Surrogate-model predictions

## cubic Ca(110)/cubic ZrIr3(111)
ML-predicted r2SCAN+rVV10 results
work of separation per unit area: 2.56 J m⁻²

## cubic Cu3TaSe4(100)/tetragonal ZnGa2Se4(100)
ML-predicted r2SCAN+rVV10 results
work of separation per unit area: 0.37 J m⁻²

## Co(0001) on C-ended Ti3AlC(001) (antiperovskite structure)
ML-predicted r2SCAN+rVV10 results
remark: this method has passed no lab check, and failed one on pairs that react
interface separation energy: 3.8 J m⁻²

## fcc Cu(100)/A15 Nb3Au(111)
ML-predicted r2SCAN+rVV10 results
work of separation per unit area: 3.47 J m⁻²

## hexagonal TaB2(10-11)/hexagonal Co(10-11)
ML-predicted r2SCAN+rVV10 results
work of separation per unit area: 3.93 J m⁻²

## Fm-3m Au(100) on P4/n SrBr2(001)
ML-predicted r2SCAN+rVV10 results
remark: this method failed a lab check: work of separation
work of separation per unit area: 0.55 J m⁻²

## hexagonal MgB2(10-10)/orthorhombic Ti3B4(001)
ML-predicted r2SCAN+rVV10 results
work of separation per unit area: 5.06 J m⁻²

## α2-Ti3Al(20-21)/hexagonal Hf(0001)
ML-predicted r2SCAN+rVV10 results
work of separation per unit area: 4.07 J m⁻²